Surrogate-model predictions

TbZn(110) with a hexagonal Co(0001) overlayer
functional: ML-estimated r2SCAN+rVV10
work of separation: 3.38 J/m²

P63/m Ti3Se4(10-10) on P6/mmm NbB2(11-20)
functional: ML-estimated r2SCAN+rVV10
work of separation: 1.97 J/m²

Cu<sub>2</sub>MgSiS<sub>4</sub>(010) with an Y<sub>2</sub>C(0001) overlayer
functional: ML-estimated r2SCAN+rVV10
remark: this method failed a lab check: work of separation
work of separation: 1.61 J/m²

ScB<sub>2</sub>(0001) with a Zr(10-10) overlayer
functional: ML-estimated r2SCAN+rVV10
work of separation: 7.76 J/m²

AlGaN<sub>2</sub>(010) [wurtzite (10-10)] with a HoHg(110) overlayer
functional: ML-estimated r2SCAN+rVV10
remark: this method failed a lab check: work of separation
work of separation: 2.62 J/m²

I41/amd Mg2NF(100) on Fm-3m CaS(100)
functional: ML-estimated r2SCAN+rVV10
work of separation: 0.57 J/m²

CdSnAs<sub>2</sub>(100) with a KAuO<sub>2</sub>(010) overlayer
functional: ML-estimated r2SCAN+rVV10
work of separation: 0.23 J/m²

CoGe(001) with a Ba<sub>3</sub>SnO(110) overlayer
functional: ML-estimated r2SCAN+rVV10
work of separation: 1.75 J/m²

Pnnm PtGe2(010) on Im-3m Ta(110)
functional: ML-estimated r2SCAN+rVV10
work of separation: 3.52 J/m²

TaSi<sub>2</sub>(0001) with a Be(10-11) overlayer
functional: ML-estimated r2SCAN+rVV10
work of separation: 3.2 J/m²

V<sub>2</sub>C(010) with a VNi<sub>3</sub>(101) overlayer
functional: ML-estimated r2SCAN+rVV10
work of separation: 5.74 J/m²

WSi-terminated W<sub>5</sub>Si<sub>3</sub>(110) covered by Ba(110)
functional: ML-estimated r2SCAN+rVV10
remark: this method has passed no lab check, and failed one on pairs that react
work of separation: 2.08 J/m²

LaTaO<sub>4</sub>(100) with a ZnSe(110) overlayer
functional: ML-estimated r2SCAN+rVV10
work of separation: 0.75 J/m²

LiYF<sub>4</sub>(112) covered by Na(110)
functional: ML-estimated r2SCAN+rVV10
remark: this method failed a lab check: a work of adhesion's change between two substrates
work of separation: 0.4 J/m²

P63/mmc MoTe2(0001) on R-3 MgPSe3(0001)
functional: ML-estimated r2SCAN+rVV10
work of separation: 0.3 J/m²

Fm-3m LaSe(100) on P4/mmm MnPt(001)
functional: ML-estimated r2SCAN+rVV10
work of separation: 2.12 J/m²